Compound & Symmetry & Functional & Vibrational free energy (1000 K) [meV/atom] \\
\hline
NiGe$_{2}$O$_{5}$ & P$\bar{1}$ & ML-r²SCAN+U & -168 \\
Pa$_{3}$SbSe$_{2}$ & Immm & ML-DFT (r2SCAN) & -491 \\
calcium manganese nitride (Ca$_{6}$MnN$_{5}$) & P6$_{3}$/mcm & ML-DFT (r2SCAN) & -257 \\
rubidium palladium fluoride (Rb$_{2}$PdF$_{6}$) & P6$_{3}$mc & ML-DFT (r2SCAN) & -353 \\
sodium iron sulfide (NaFeS$_{2}$) & I4/mcm & ML-DFT (r2SCAN) & -381 \\
barium cobalt oxide (Ba$_{3}$Co$_{2}$O$_{6}$) & I4/mmm & ML-r²SCAN+U & -304 \\
ordered Sn$_{0.25}$Ge$_{0.5}$Si$_{0.25}$ & I$\bar{4}$2d & ML-DFT (r2SCAN) & -361 \\
Ba5Co3Ni2S10 & P42/m & ML-r²SCAN+rVV10 & -386 \\
K$_{3}$SbSe$_{2}$S$_{2}$ & C2 & ML-r²SCAN+rVV10 & -468 \\
calcium tantalum vanadium oxide (CaTaVO$_{6}$) & P$\bar{3}$1c & ML-DFT (r2SCAN) & -211 \\
AlYTeO$_{6}$ & P$\bar{3}$1c & ML-DFT (r2SCAN) & -165 \\
cesium gold selenide (Cs$_{3}$AuSe$_{2}$) & R$\bar{3}$c & ML-r²SCAN+rVV10 & -623 \\